A fitted model's guesses for real and hypothetical materials (not simulated directly):

When the (100) surface plane of PdLaSb3 (Pbcm, No. 57) is calculated with an ML model of the study of adsorption in HSE06+D4 (starting from r2SCAN's structures), the HSE06-D4 adsorption energy of CO is -0.83 eV.
We ran an ML model of the study of adsorption in HSE06+D4 (starting from r2SCAN's structures) on the (20-3) surface plane of Al3Au2Zn (C2/m, No. 12) and found that its HSE06-D4 Ead of Cl is -1.59 eV.